aluminum indium gallium arsenide Al3In3Ga2As8 [P1], calculated at 300 K
functional: ML-r²SCAN
median lifetime of heat-carrying phonons: 119 ps

calcium zirconium selenide Ca6ZrSe8 [Fm-3m], calculated at 300 K
functional: ML-r²SCAN
median lifetime of heat-carrying phonons: 12 ps

potassium calcium bromide K4CaBr6 [R-3c], calculated at 300 K
functional: ML-r2SCAN+rVV10
median lifetime of heat-carrying phonons: 4.0 ps

BaLaCrS3 [Pnma], at 300 K
functional: ML-r2SCAN+rVV10
median lifetime of heat-carrying phonons: 12 ps

CaSn2Se3 [P-3m1], at 300 K
functional: ML-r2SCAN+rVV10
median lifetime of heat-carrying phonons: 3.1 ps

Rb3Sc6Nb2VO18 [P1], at 300 K
functional: ML-r²SCAN
median lifetime of heat-carrying phonons: 7 ps

actinium lanthanum oxide AcLaO3 [Iba2], calculated at 300 K
functional: ML-r²SCAN
median lifetime of heat-carrying phonons: 25 ps

CrGa2As3Se4S6 [P-1], at 300 K
functional: ML-r2SCAN+rVV10
median lifetime of heat-carrying phonons: 16 ps